Surrogate-model predictions

We ran surrogate HSE06 on a vacancy of O next to interstitial Co in ferroelectric orthorhombic HfO2 (remark: shallow levels aren't counted) and found that its -3/-4 level relative to the VBM is 6.06 eV. When an extra, interstitial Cu atom beside W at a C site in 4H-SiC is calculated with estimated HSE06, the binding energy (positive if they attract) (between neutral defects) is 1.29 eV.